Surrogate-model predictions

the RbLuO2(0001)/cubic CsPbBr3(110) interface was studied in surrogate r2SCAN+rVV10, where its interfacial work of separation equals 0.24 J m-2.